Machine-learning estimates, not calculations

compound & case & functional & remark & E$_{CBM}$ - E(+/0) [eV] \\
\hline
indium phosphide & cadmium-manganese pair (Cd$_\text{In}$–Mn$_\text{In}$) & estimated hybrid DFT (HSE06) & shallow levels aren't counted & 1.33 \\